Crystal  Space group  System  Method  Remark  Result
CuMnVSe4  No. 74  -  ML-r2SCAN meta-GGA  -  lattice vibrational free energy at 50 K 28.6 meV per atom
glassy S75Ag25  -  -  ML-r2SCAN+rVV10  a learned potential made the glass  average nearest-neighbor bond length 2.418 Å
Sr2MnPdF10  No. 12  at 300 K  ML-r2SCAN+U  -  volumetric heat capacity at constant volume 2.51 MJ/(m³ K)
AlAs1−xSbx (x = 0.4375)/AlxGa1−xAs (x = 0.8125) heterojunction, (001) orientation, at the in-plane lattice constant of InP  -  -  ML-HSE06 with spin–orbit coupling  -  predicted energy gap of Al0.8125Ga0.1875As 1.60 eV
Sr(H3SbO4)2(H2SbO4)2  No. 2  -  ML-r2SCAN+U+rVV10  -  net magnetic moment μ 0.000 μB/atom
Ba3La4NiO10  Cmcm  -  ML-HSE06 hybrid DFT  -  predicted minimum vertical gap between the valence and conduction bands 3.86 eV
Al8In7Sn3Sb10As7  No. 3  -  ML-r2SCAN+rVV10  -  lattice vibrational free energy at 600 K -175 meV per atom
Mg2As2O5  No. 2  at 300 K  ML-r2SCAN+U  -  heat-capacity-weighted anharmonic phonon linewidth as a percentage of frequency 1.74
Ca3Rh7Au2  No. 166  -  ML-r2SCAN meta-GGA  -  smallest intraband plasma frequency 2.50 eV
Rh2Ir3Ge  No. 166  -  ML-r2SCAN meta-GGA  -  volume per atom 14.2 Å3/atom
Li3FeMn3Te8  R-3m  -  ML-r2SCAN meta-GGA  -  spin polarization of the current 93 %
Tl3AuCl2  No. 139  -  ML-r2SCAN with spin–orbit coupling  -  conduction-band spin splitting 0.0 meV